LaGa₂(101̄1) covered by InSe(0001) [P6̄m2] by ML-r2SCAN+rVV10 (remark: this method failed a lab check) => work of separation 0.7 J/m²
rhombohedral Sc₂Ga₂Te [R3̄m, no. 166], (101̄1) facet by ML-r2SCAN+rVV10 => surface energy γ 1.1 J/m²
rhombohedral MgSnO₃ [R3̄, no. 148], single Mg ↔ Sn site swap, charge: 0 by ML-r2SCAN => E_f (close antisite pair) 1.3 eV
tetragonal Sc₂Pd₉Te [P4/mmm, no. 123] by ML-r2SCAN => predicted bandgap energy 0.0 eV
triclinic Ir₄Ge₃As₂Se₃ [P1, no. 1] by ML-r2SCAN+rVV10 => bulk elastic modulus 162 GPa
tetragonal Fe₆H [P4/mmm, no. 123], (1 0 2) facet by ML-r2SCAN => electron work function 4.5 eV
Fm-3m NbC(100) on R-3m SnSb2Te4(0001), fit 2 by ML-r2SCAN+rVV10 (remark: this method failed a lab check) => work of separation 0.6 J/m²
Cd3BeS4 [R3m] by ML-r2SCANh => high-frequency dielectric constant ε∞ 5.1
amorphous SiO₂/HfO₂ stack with an oxide layer whose cations are 75% sodium and 25% neodymium by ML-r2SCAN (remark: a learned potential made the glass; this method failed a lab check; the HfO2 is largely crystalline) => threshold voltage shift ΔVth -1.38 V
monoclinic BaSn₃S₄ [Pm, no. 6] by ML-r2SCAN+rVV10 (remark: without LO-TO splitting) => ω_max(Γ) 309 cm-1
Au(111)–Ti-terminated Ti₂SnC(0001) interface by ML-r2SCAN+rVV10 (remark: this method failed a lab check) => work of separation 4.3 J/m²
orthorhombic SrV₂F₄ [Cmcm, no. 63], vacancy-mediated Sr self-diffusion, ion charge: 2, path: the easiest by ML-HSE06 on a learned potential's paths => migration energy barrier 1.2 eV
orthorhombic BeMn₂As₂ [Pbcm, no. 57], (0 1 1) facet by ML-r2SCAN => E_vac − E_VBM 4.8 eV
La(111) on LaGaO3(010) (orthorhombic perovskite structure) by ML-r2SCAN+rVV10 with HSE06 band edges => φBn 1.7 eV
rhombohedral Li₃Hf₂Ag₂Se₄O₈ [R3m, no. 160] by ML-r2SCAN+rVV10 => shear modulus G 29 GPa
orthorhombic Sr₂Cu₄Ge₃As [Ccce, no. 68], (0 0 1) facet by an ML model of the study of adsorption in HSE06 (starting from r2SCAN's structures) => energy of adsorption of HCOO from the Heyd–Scuseria–Ernzerhof (HSE06) functional -2.6 eV
rhombohedral Y₃TiFe₈ [R3m, no. 160], neutral Y vacancy defect, yttrium chemical potential at its upper limit by ML-r2SCAN => formation energy 2.6 eV
monoclinic Al₂V₆Cu₄Si₃O₂₄ [P2₁, no. 4], (1 0 2̄) facet by ML-RPBE => RPBE ΔE_ads(*H) -0.7 eV
Pt(001)–WO₃(001) interface by ML-r2SCAN+rVV10 (remark: this method failed a lab check) => work of separation 0.7 J/m²
monolayer GeS in contact with NiAl(110) by ML-r2SCAN+rVV10 with HSE06 band edges (remark: this method failed a lab check) => φBn 1.1 eV
Si₃Ge(112) [diamond structure (110)] covered by ZnSiAs₂(110) by ML-r2SCAN+rVV10 (remark: this method failed a lab check) => work of separation 2.5 J/m²
Al₀.₁₂₅Ga₀.₈₇₅As₀.₈₇₅P₀.₁₂₅/In₀.₁₂₅Al₀.₆₈₇₅Ga₀.₁₈₇₅As₀.₃₇₅P₀.₆₂₅ interface (substrate: GaAs(001)) by ML-HSE06 + SOC (remark: this method failed a lab check) => barrier height for holes going from the first layer to the second layer 0.5 eV
monoclinic Cs₄V₂O₇ [C2/m, no. 12], (0 0 1) facet by ML-r2SCAN => surface energy γ 0.2 J/m²
orthorhombic CaC₂O₄ [Pmna, no. 53] by ML-r2SCAN+rVV10 => bulk elastic modulus 45 GPa
tetragonal RhCoGaO₄ [P4₁22, no. 91], 300 K by ML-r2SCAN+U => κL (isotopically pure) 30 W/m-K
glassy 73.3ZnO-15.7SnO₂-4.7In₂O₃-6.3GeO₂ (mol%) by ML-r2SCAN+rVV10 (remark: a learned potential made the glass) => Young's modulus (Y) 101 GPa
monoclinic SmCo₂Ge₂Pd₂ [Cm, no. 8] by ML-r2SCAN (remark: 4f levels left out) => predicted bandgap energy 0.0 eV
monoclinic La₈GdTi₈O₂₆ [C2/m, no. 12], (1 0 0) facet by ML-RPBE => RPBE ΔE_ads(*N) -0.9 eV
InIrO4 [P21/c], neutral Ir vacancy, Ir-rich by ML-r2SCAN+rVV10 => formation energy 5.9 eV
K₀.₅Na₀.₅Ta₀.₅Nb₀.₅O₃/NaTaₓSb₁₋ₓO₃ (x = 0.5) interface (substrate: GdScO₃(001)) by an ML model of a dielectric-dependent hybrid + SOC (remark: this method failed a lab check) => barrier height for holes going from the first layer to the second layer 0.5 eV
amorphous Si94Mg6 oxynitride with 24% N by ML-r2SCAN (remark: a learned potential made the glass) => predicted band gap Eg including band-tail states 3.8 eV
glassy Ge₄₀Sb₂₅Se₃₅ by ML-r2SCAN+rVV10 (remark: a learned potential made the glass) => Young's modulus (Y) 34 GPa